A fitted model's guesses for possibly hypothetical materials (not simulated directly).

In0.75Al0.1875Ga0.0625As/GaxAl1−xSb (x = 0.5625) heterojunction, (001) orientation, at the in-plane lattice constant of AlAs0.625Sb0.375
functional: ML-HSE06+SOC
remark: this method failed a lab check
electron barrier from the first layer into the second: 0.79 eV

MgS1−xSex (x = 0.5625)/InxAl1−xAs (x = 0.875) heterojunction, (001) orientation, at the in-plane lattice constant of InP
functional: ML-HSE06+SOC
remark: this method failed a lab check
electron barrier from the first layer into the second: -1.06 eV

In0.1875Al0.8125As0.5P0.5/In0.1875Al0.0625Ga0.75As heterojunction, (001) orientation, at the in-plane lattice constant of Al0.9375Ga0.0625As
functional: ML-HSE06+SOC
remark: this method failed a lab check
electron barrier from the first layer into the second: -0.20 eV

In0.9375Ga0.0625As0.9375Sb0.0625/In0.75Ga0.25P on GaSb(001)
functional: ML-HSE06+SOC
remark: this method failed a lab check
electron barrier from the first layer into the second: 0.47 eV